Estimated by a model fitted to DFT

- GaSb in F-43m, Ru migration by the interstitial mechanism, zinc-blende, charge +2: estimated HSE migration barrier 1.03 eV
- 4H-SiC in P6₃mc, hexagonal, Co interstitial migration, charge state 0: ML-predicted r²SCAN migration barrier 1.55 eV
- β-Ga₂O₃ in C2/m, monoclinic, Te interstitial migration, charge state 0: ML-estimated r²SCAN migration barrier 0.38 eV
- Si, Ta interstitial migration, charge state +2: ML-HSE migration barrier 2.36 eV
- corundum Al₂O₃ in R3̄c, rhombohedral, Cl interstitial migration, charge state +3: ML-estimated HSE migration barrier 2.69 eV
- GaN in P63mc, Co migration by the interstitial mechanism, wurtzite, charge +3: ML-HSE migration barrier 2.08 eV
- ZnSe, Zn-vacancy-assisted migration of Zn-site Ta, charge state +1: estimated HSE migration barrier 1.78 eV
- TiN, N-vacancy-assisted migration of N-site Mo: ML-predicted r²SCAN migration barrier 3.85 eV